A fitted model's guesses for known or invented materials (not calculations)

We ran ML-r²SCAN+D3 on amorphous As44Ge12Te32Se12 (remark: a learned potential made the glass) and found that its formation energy E_f is 0.1 eV/atom.
When amorphous Se52Ti35Ta13 oxide is calculated with ML-r²SCAN (remark: a learned potential made the glass), the formation energy E_f is -2.1 eV/atom.
When amorphous Se78La22 oxynitride with 17% N is calculated with ML-r²SCAN (remark: a learned potential made the glass), the formation energy E_f is -1.8 eV/atom.
We ran ML-r²SCAN+D3 on a-Ge0.5Sb0.26Te0.14Se0.1 (remark: a learned potential made the glass) and found that its formation energy E_f is 0.0 eV/atom.
We ran ML-r²SCAN on a-Si0.74Y0.12Ti0.1Sc0.04Ox (remark: a learned potential made the glass) and found that its formation energy E_f is -3.1 eV/atom.
We ran ML-r²SCAN on amorphous silicon titanium yttrium oxynitride (Si0.48Ti0.36Y0.16O1.062N0.572) (remark: a learned potential made the glass) and found that its formation energy E_f is -2.4 eV/atom.
We ran ML-r²SCAN on amorphous Ti52Si48 oxynitride with 10% N (remark: a learned potential made the glass) and found that its formation energy E_f is -2.7 eV/atom.
We ran ML-r²SCAN+D3 on a-Se0.58Ge0.26Ga0.1Te0.06 (remark: a learned potential made the glass) and found that its formation energy E_f is -0.3 eV/atom.
When amorphous silicon tantalum oxynitride (Si0.83Ta0.17O1.759N0.217) is calculated with ML-r²SCAN (remark: a learned potential made the glass), the formation energy E_f is -2.7 eV/atom.
When amorphous scandium silicon oxynitride (Sc0.51Si0.49O1.335N0.273) is calculated with ML-r²SCAN (remark: a learned potential made the glass), the formation energy E_f is -2.9 eV/atom.
When a-LaAlYOx (La:Al:Y = 42:38:20) is calculated with ML-r²SCAN (remark: a learned potential made the glass), the formation energy E_f is -3.5 eV/atom.
We ran ML-r²SCAN on amorphous Mg55Si32Al9Ti4 oxide (remark: a learned potential made the glass) and found that its formation energy E_f is -3.0 eV/atom.